Estimates for ideal, clean interfaces

With ML-estimated r2SCAN+rVV10, we obtain for orthorhombic BaI2(001) with an α-MoGe2(100) overlayer (remark: this method failed a lab check: work of separation) a work of separation of 0.64 J/m^2. With ML-estimated r2SCAN+rVV10, we obtain for Fm-3m Ac(100) on Fm-3m SrO(100) (remark: this method failed a lab check: work of separation) a work of separation of 0.75 J/m^2. With ML-estimated r2SCAN+rVV10, we obtain for tetragonal SnO2(101) with an orthorhombic Co2Si(001) overlayer (remark: this method failed a lab check: work of separation) a work of separation of 2.29 J/m^2. Calculations on tetragonal TiAl3(001) with a cubic ScAs(100) overlayer with ML-estimated r2SCAN+rVV10 yield a work of separation of 2.51 J/m^2. With ML-estimated r2SCAN+rVV10, we obtain for orthorhombic SrZnO2(001) with a L12 Ni3Si(100) overlayer (remark: this method failed a lab check: work of separation) a work of separation of 1.95 J/m^2. Calculations on Im-3m Fe(110) on I-42d CuInTe2(001) with ML-estimated r2SCAN+rVV10 (remark: this method failed a lab check: work of separation) yield a work of separation of 1.88 J/m^2. With ML-estimated r2SCAN+rVV10, we obtain for hexagonal NbN(10-10) with a cubic YPd3(111) overlayer a work of separation of 2.26 J/m^2. With ML-estimated r2SCAN+rVV10, we obtain for hexagonal MnTe(10-10) with a fcc Cu(100) overlayer (remark: this method failed a lab check: work of separation) a work of separation of 1.21 J/m^2.